Estimated by a model fitted to DFT

Formula	System	Functional	Diffusion barrier [eV]
3C-SiC	Ta interstitial in the +2 charge state	surrogate r2SCAN	1.87